Estimated by a model fitted to DFT

α-quartz SiO2, Sc_Si substitutional defect adjacent to interstitial Li
functional: estimated HSE06
remark: shallow levels aren't counted
charge transition level (0/-2) below the conduction band minimum: 0.33 eV

polar orthorhombic HfO2, Lu_Hf-Cr_i complex
functional: ML-HSE06
remark: shallow levels aren't counted
ε(-2/-3) measured down from the conduction band edge: 0.58 eV